Neither calculated nor measured, every value below is a machine-learned model's estimate of what the named method would find. Some random noise has been added.

The ML-predicted HSE06 functional places the pair binding energy (energy of the isolated neutral defects minus that of the neutral pair) for Zn substituting for Ge next to the Mo-on-Ge substitution in Ge at -0.22 eV.
With exchange and correlation described by ML-predicted HSE06, the pairing energy (isolated neutral defects minus neutral pair, positive if bound) for one Cl atom in an interstitial position and an extra Hf atom between lattice sites side by side in silicon is 0.83 eV.
For a system consisting of a single Au interstitial in the first coordination shell of the W interstitial in Si, the ML-predicted HSE06 binding energy (separated minus paired, all defects neutral) is 0.37 eV.
We report the ML-predicted HSE06 binding energy of the added interstitial for an extra Zr atom between lattice sites trapped by a vacancy decorated with one Al on adjacent substitutional sites in germanium (remark: all defects neutral) as 2.51 eV.
Turning to a vacancy with one As and three Ga on neighbouring lattice sites in Ge (Fd-3m), the ML-predicted HSE06 total neutral-cluster binding energy amounts to 3.0 eV.
The ML-predicted HSE06 result for the full dissociation energy (cost of separating the cluster into a vacancy and individual dopants, all neutral) of a single B2AlV defect in silicon is 2.5 eV.
Checked the ML-predicted HSE06 total binding energy (energy released on assembling the neutral cluster from isolated neutral defects) for the SbTe3V cluster in Si and got 9.9 eV.
With exchange and correlation described by ML-predicted HSE06, the pair binding energy for the Fe_Si substitutional defect with Se on the Ge sublattice as its nearest neighbour in SiGe, ordered as zinc blende (the real alloy is random) (remark: all defects neutral) is about 2.4 eV.
For a system consisting of substitutional Y on the Ge site paired with Ru at a site normally held by Si at nearest-neighbour distance in SiGe (F-43m), the ML-predicted HSE06 neutral binding energy (referenced to the two isolated neutral defects, positive if pairing is favoured) is about 1.8 eV.
The entry for the B interstitial attached to a vacancy decorated with three Al on adjacent substitutional sites in silicon records the ML-predicted HSE06 interstitial binding energy (relative to the existing neutral cluster and a distant neutral interstitial, positive if bound) as 4.7 eV.
We report the ML-predicted HSE06 defect-defect binding energy for a complex of a single Al atom replacing Si and one Ta atom in an interstitial position at nearest-neighbour separation in silicon (remark: all defects neutral) as 1.45 eV.
According to ML-predicted HSE06, the pairing energy (isolated neutral defects minus neutral pair, positive if bound) for the S-on-Ge substitution and a single In atom replacing Ge on neighbouring sites in SiGe (F-43m) equals 1.3 eV.
With exchange and correlation described by ML-predicted HSE06, the binding energy (cost of moving the two defects far apart, all species neutral) for an interstitial N atom paired with the Ni-on-Ge substitution at nearest-neighbour distance in Ge (Fd-3m) is 1.52 eV.
For reference, the ML-predicted HSE06 attachment energy (one extra neutral interstitial joining a neutral cluster, positive if bound) for one Cu atom in an interstitial position bound to the dopant-decorated vacancy Se2V in Si (Fd-3m) is 3.0 eV.
With exchange and correlation described by ML-predicted HSE06, the pair binding energy (neutral charge states, negative if unbound) for a substitutional Ca atom as a nearest neighbour of one Pt atom in an interstitial position in silicon is 2.75 eV.
For the first-neighbour pair formed by the Sc interstitial and an extra W atom between lattice sites in silicon, the pairing energy (isolated neutral defects minus neutral pair, positive if bound) at the ML-predicted HSE06 level of theory is about 1.20 eV.
According to ML-predicted HSE06, the incremental binding energy (separate cluster and interstitial minus the combined complex, all neutral) for Si (Fd-3m) containing an extra Mn atom between lattice sites attached to a single GaV defect equals 2.8 eV.
